Machine-learning estimates, not calculations

| formula | functional | remark | result |
|---|---|---|---|
| C2/m Nb6C5(11-1) on P6/mmm MgB2(0001) | ML-r2SCAN+rVV10 | - | work of separation per unit area 4.4 J m⁻² |
| Ce(001)/Co-ended FeSi-structured CoSi(111) interface | ML-r2SCAN+rVV10 | this method has passed no lab check, and failed one on pairs that react | interface separation energy 3.5 J m⁻² |
| Pm-3m PrMg(100) on P3121 BaZnO2(01-12) | ML-r2SCAN+rVV10 | this method failed a lab check: work of separation | work of separation per unit area 1.9 J m⁻² |
| Mo2C(111)/Y2GeO5(110) junction | ML-r2SCAN+rVV10 | this method failed a lab check: work of separation | work of separation per unit area 2.1 J m⁻² |